# Properties predicted by machine learning

Compound & Space group & Functional & Density-of-states mass m_d* for holes [mₑ] \\
\hline
C10H5F2NO2 & P-1 & ML-r²SCAN+rVV10 & 8 \\